Estimates, from a fitted model

# ML-estimated lattice constant a [Å]; ML-estimated thermal conductivity [W/(cm K)]
In0.9983Cd0.0017S [R3m]: 4.07, 0.0491
Be3Ca2K2F12 [P2_13]: 8.6, 0.0206
CdZrN2 [Fm-3m]: 3.86, 0.071
Mn2CoAg2Se2O2 [I4/mmm]: 4.00, 0.0114
Nb3CrO6 [P6322]: 6.6, 0.0321
Cr2Mn2O7 [Fd-3m]: 9.0, 0.056
Sr(AgAs)2 [I4/mmm]: 4.41, 0.130
FeKSb [P4/nmm]: 4.42, 0.0409